Rough figures, taken from calculations and perturbed at random

approximate HSE06 gives the complex formed by a Be atom occupying a Si lattice site and a Cl atom occupying a C lattice site in 4H-silicon carbide a binding energy (positive if they attract) (Be_Si(-2) + Cl_C(+3) → Be_Si–Cl_C(+1)) of 4.75 eV.
approximate HSE06 predicts that the complex formed by a N atom occupying an O lattice site and a Nb atom occupying a Hf lattice site in monoclinic hafnium oxide in P21/c has a transition level above valence band (-1/-2) of 4.8 eV.
approximate HSE06 gives the complex formed by an Al atom occupying a Hf lattice site and a C atom occupying an O lattice site in HZO in Pc (alloy in an ordered configuration) (remark: the host may rearrange around C_O(+4)) a binding energy (positive if they attract) (Al_Hf(-1) + C_O(+4) → Al_Hf–C_O(+3)) of 2.27 eV.
approximate HSE06 predicts that the complex formed by a Mg atom occupying a Zr lattice site and an Y atom occupying a Zr lattice site in baddeleyite (zirconia) has a transition level above valence band (0/-1) of 1.2 eV.
approximate HSE06 predicts that the complex formed by the S vacancy and H at an interstitial site in tungstenite (tungsten disulfide) in P63/mmc has a binding energy (positive if they attract) (v_S(0) + H_i(+1) → v_S–H_i(+1)) of 1.65 eV.
approximate HSE06 gives C on N's site next to P on N's site in wurtzite GaN in P63mc a transition level below conduction band (0/-1) of 2.02 eV.
approximate HSE06 predicts that the complex formed by an O atom occupying a N lattice site and a Ti atom occupying an Al lattice site in 2H-aluminum nitride has a binding energy (positive if they attract) (O_N(+1) + Ti_Al(+1) → O_N–Ti_Al(+2)) of -1.08 eV.
approximate HSE06 predicts that La on Zr's site next to P on Si's site in ZrSiO4 in I41/amd has a transition level below conduction band (+1/0) of 6.24 eV.